Estimated by a model fitted to DFT

| Formula | Case | Theory | Remark | Result |
|---|---|---|---|---|
| α-Al2O3 | P on O's site next to Y on Al's site | ML-predicted HSE06 | shallow levels aren't counted | +3/+2 ionization level above the VBM 2.11 eV |
| bixbyite In2O3 | Mg at a site normally held by In adjacent to substitutional Ba on the In site | ML-HSE06 | shallow levels aren't counted | transition level for -1/-2 relative to the VBM 1.58 eV |
| zinc-blende SiGe | nearest-neighbour configuration of one Pd atom in place of a host Ge atom and Sn on the Ge sublattice, an ordered alloy | ML-predicted HSE06 | shallow levels aren't counted | location of ε(+1/0) above the valence band edge 0.07 eV |
| fluorite CaF2 | aluminum at a calcium site next to interstitial chromium | surrogate HSE06 | shallow levels aren't counted | -1/-2 thermodynamic level (from VBM) 9.26 eV |